Machine-learning estimates, not calculations

With ML-r2SCAN+rVV10, we obtain for P21/m ZrTe3(001) on Fm-3m Na2Se(111) (remark: this method failed a lab check: work of separation) a work of separation of 0.28 J/m². Calculations on Pnma NiGe(001) on I4/mmm Ba2ZrS4(001) with ML-r2SCAN+rVV10 (remark: this method failed a lab check: work of separation) yield a work of separation of 0.83 J/m². Calculations on the Hf2S (0001)/TaN (10-11) (P-62m) interface with ML-r2SCAN+rVV10 yield a work of separation of 4.55 J/m². With ML-r2SCAN+rVV10, we obtain for P21/c Pd7Se2(001) on Pnma IrGe(001) a work of separation of 2.79 J/m². Calculations on Sr (111) on top of TiSi2 (001) (C49 type) with ML-r2SCAN+rVV10 (remark: this method has passed no lab check, and failed one on pairs that react) yield a work of separation of 1.5 J/m². Calculations on the Th2N2Te (101)/AgInSe2 (101) interface with ML-r2SCAN+rVV10 yield a work of separation of 0.96 J/m². Calculations on the GaP (100)/Tb2O2Te (102) interface with ML-r2SCAN+rVV10 yield a work of separation of 1.05 J/m². Calculations on P213 RhSi(110) on Pa-3 MgSe2(110) with ML-r2SCAN+rVV10 (remark: this method failed a lab check: work of separation) yield a work of separation of 1.35 J/m².